Sb₉Se₄₆Si₄₅ glass; an ML model of a learned potential; density 3.52 g/cm³
As₉Si₁₈Te₇₃ glass; an ML model of a learned potential; density 4.88 g/cm³